The following values are all machine-learning estimates of the named functional's results, rather than calculations or measurements. Some random noise has been added.

Method: ML-estimated r2SCAN+rVV10; property: relaxed separation energy per unit area; structure: TiO₂(110) (rutile type) covered first with 9.8 atoms/nm² of sulfur and then with Rh(001) (remark: this method failed a lab check: a work of adhesion's change between two substrates); value: 0.53 J m-2.
ML-estimated r2SCAN meta-GGA relaxed work of separation (impurity left on the energetically preferred surface) for an overlayer of Bi(0001) on anti-CdI2-structured Ta₂C(011̄2) with sulfur at an areal density of 6.6 nm^-2 at the buried interface (remark: not checked against measurements): 0.0 J m-2.
The interfacial segregation energy for one manganese atom in an interstitial position at the boundary between SiGe(001) and a film of W (bcc) (remark: an idealized interface), according to ML-estimated r2SCAN meta-GGA, is about -2.1 eV.
Turning to a Nb–Cu defect pair ($\mathrm{Nb_{Ti}}$–$\mathrm{Cu_{i}}$) in rutile (TiO$_{2}$), the ML-estimated HSE06 hybrid DFT E$_{b}$ (neutral defects, isolated defects minus complex) amounts to 0.5 eV.
Applied to the a-Si₀.₇Ge₀.₃O₂/Si(001) heterointerface hosting an extra hydrogen atom between lattice sites (remark: an idealized interface; a learned potential made the glass), ML-estimated r2SCAN meta-GGA gives the interface segregation energy (lowest-energy interface site minus semiconductor bulk site) as -2.3 eV.
Q: What is the ML-estimated HSE06 hybrid DFT E_bind (neutral defects, energy cost of separating the pair) for Te on O's site next to interstitial vanadium in bixbyite In2O3 (Ia-3)? A: about -0.23 eV.
In the ML-estimated r2SCAN meta-GGA description of an extra platinum atom between lattice sites where Ga meets Si(001) (remark: an idealized interface), the segregation energy (negative when the best interface site is more stable than a site inside the semiconductor) is -1.89 eV.
Applied to substitutional boron on the Ge site at the interface of Ge(001) with an overlayer of Pt₃Sn (remark: an idealized interface), ML-estimated r2SCAN meta-GGA gives the segregation energy per dopant atom as about -0.2 eV.
